ML-r2SCAN meta-GGA predicts that La and Sr on each other's sites in Sr3LaK2O8 [Amm2] (charge: 0) has an E$_f$ (close antisite pair) of -0.18 eV.
ML-r2SCAN meta-GGA predicts that a dilute Ga solute in W [Im-3m] has a solution energy E$_{sol}$ (elemental solute reference) of 0.75 eV.
ML-r²SCAN+rVV10 gives single-layer HfS$_2$/Ni(100) an ideal work of separation (unrelaxed) of 1.76 J m⁻².
ML-HSE06 hybrid DFT gives a Sc-on-Mg antisite (ScMg) in ScMgTmCS$_2$ [P3m1] (remark: further charges may be stable; 4f levels left out) a (+/0) charge transition level above the VBM of 1.14 eV.
ML-HSE06 hybrid DFT gives the HgAl$_3$La$_2$ClO$_8$ (11$\bar{2}$0) surface [R$\bar{3}$] (from the bulk band edges) a VBM depth below vacuum of 7.27 eV.
ML-r2SCAN meta-GGA predicts that In$_3$Mg$_7$Sr$_2$P$_9$ [C222] has a bulk modulus of 55 GPa.
ML-r2SCAN meta-GGA gives Ni$_3$MnZrSc [R3m] a bulk modulus of 141 GPa.
ML-r2SCAN meta-GGA gives W and Zn on each other's sites in Hf7ZnTc2Hg3W3 [Pmn21] (charge: 0) an E$_f$ (close antisite pair) of 1.02 eV.
ML-r²SCANh gives SrTe$_3$ [P$\bar{4}$2$_1$m] (remark: without LO-TO splitting) a highest-frequency Γ mode without LO–TO splitting of 170 cm^-1.
ML-r²SCAN+rVV10 with HSE06 band edges predicts that monolayer ZrS2 on Td-MoTe2 (remark: this method failed a lab check) has a Schottky barrier Φ$_n$ of 0.27 eV.
ML-r²SCAN with HSE06's shift predicts that Te$_{0.54}$Al$_{0.4}$Mg$_{0.06}$O$_{1.74}$ glass (remark: a learned potential made the glass; this method failed a lab check) has a predicted E$_{Tauc}$ of 3.88 eV.
ML-r2SCAN meta-GGA gives the Al$_2$AgLa (100) surface [Cmcm] an E$_{vac}$ − E$_F$ of 3.73 eV.
ML-r²SCAN+D3 predicts that amorphous Ge52S28Se20 (remark: a learned potential made the glass) has a per-atom formation energy of -0.12 eV per atom.
ML-r2SCAN meta-GGA predicts that ScRh on Si(110), with segregated Be has an interface energy E$_{int}$ of 0.35 J m⁻².
ML-r2SCAN meta-GGA predicts that the Mn$_4$B$_2$Mo$_5$As$_4$ (110) surface [Cm] has a DFT-r2SCAN OH adsorption energy of -0.97 eV.
ML-r2SCAN meta-GGA gives NiErNd [Cmcm] a bulk modulus of 52 GPa.
ML-r2SCAN meta-GGA gives amorphous Si48Ca27B13Nb12 oxynitride with 10% N (remark: a learned potential made the glass) a static k value of 8.3.
ML-r2SCAN meta-GGA gives the Sn$_4$Ru$_4$Sr$_3$ (110) surface [I$\bar{4}$3m] an E$_{vac}$ − E$_F$ of 2.80 eV.
ML-r2SCAN meta-GGA gives the a-SiO$_2$/bismuth oxide/a-HfO$_2$ heterostructure (remark: a learned potential made the glass; this method failed a lab check; the HfO2 is largely crystalline) a threshold voltage shift of -0.719 V.
ML-r2SCAN meta-GGA gives Sn$_3$Ba$_3$N$_4$ [C2/m] an orientation-averaged linear expansion coefficient α(300 K) of 15.9 10⁻⁶/K.
ML-HSE06 hybrid DFT gives ZnCuSn2Te2Se2 [I-42m] a formation energy per atom of -0.35 eV per atom.
ML-r²SCAN+rVV10 gives magnesium strontium oxynitride glass (Sr/(Mg+Sr) = 0.34, N/(N+O) = 0.42) (remark: a learned potential made the glass) an energy of formation ΔE$_f$ of -1.86 eV per atom.
ML-HSE06 hybrid DFT predicts that Zr$_3$K$_2$Te$_4$ [C2] has a predicted bandgap of 0.12 eV.
ML-r²SCAN, quasi-harmonic to first order gives Mg3Pt2Zn [Pnma] an α$_V$/3 at 300 K (r2SCAN) of 14.4 10⁻⁶/K.